Calculated results with some random noise added

Compound & Space group & Case & Method & Remark & Result \\
\hline
monoclinic hafnia & - & Al_{Hf}-Sr_{Hf} pair & approximate HSE06 & the host may rearrange around Al_Hf–Sr_Hf(-1); the host may rearrange around Sr_Hf(0) & binding energy (positive if they attract) (Al_Hf(-1) + Sr_Hf(0) → Al_Hf–Sr_Hf(-1)) 1.41 eV \\
4H-silicon carbide & P63mc, hexagonal & B_{C}-C_{i} pair & approximate HSE06 & B_C–C_i(+2) has rearranged away from the named sites & binding energy (positive if they attract) (B_C(0) + C_i(+2) → B_C–C_i(+2)) 4.75 eV \\
ordered Hf0.5Zr0.5O2 & Pc, monoclinic & F_{O}-Sr_{Hf} pair, an ordered alloy & approximate HSE06 & - & binding energy (positive if they attract) (F_O(-1) + Sr_Hf(-2) → F_O–Sr_Hf(-3)) 0.68 eV \\
beta-Ga2O3 & C2/m & Be on Ga's site next to S on O's site & approximate HSE06 & - & binding energy (positive if they attract) (Be_Ga(-1) + S_O(+2) → Be_Ga–S_O(+1)) 1.09 eV \\